A fitted model's guesses for materials that may not exist (not first-principles results):

When Pd2CuSb (P-1) is calculated with ML-r2SCAN, the imaginary part of the interband dielectric function at 0.75 eV is 41.4.
We ran ML-r2SCAN on U2Sc3S4 (P-3m1) and found that its imaginary part of the interband dielectric function at 0.75 eV is 42.2.
We ran ML-r2SCAN on Mg2Ni (I4/mcm) and found that its imaginary part of the interband dielectric function at 0.75 eV is 41.2.
When Zr3Co3Al (Cmcm) is calculated with ML-r2SCAN, the imaginary part of the interband dielectric function at 0.75 eV is 56.
We ran ML-r²SCAN+rVV10 on Y15As4P8S3 (Immm) and found that its imaginary part of the interband dielectric function at 0.75 eV is 0.61.
When Sc4Fe5Ga (P4/mmm) is calculated with ML-r2SCAN, the imaginary part of the interband dielectric function at 0.75 eV is 42.4.
We ran ML-r2SCAN on Cu4NbRu (Cmmm) and found that its imaginary part of the interband dielectric function at 0.75 eV is 40.7.
When LaMg4In15 (P4/mmm) is calculated with ML-r2SCAN, the imaginary part of the interband dielectric function at 0.75 eV is 130.
We ran ML-r2SCAN on BaSrY2In3Rh11 (Fm-3m) and found that its imaginary part of the interband dielectric function at 0.75 eV is 61.
We ran ML-r2SCAN on Ba2Au3SnAs4 (P-4m2) and found that its imaginary part of the interband dielectric function at 0.75 eV is 23.7.
We ran ML-r2SCAN on Dy3Co3Cu (Cmcm) and found that its imaginary part of the interband dielectric function at 0.75 eV is 43.9.
We ran ML-r2SCAN on Mg18Al5Co12Pd10 (P3) and found that its imaginary part of the interband dielectric function at 0.75 eV is 47.9.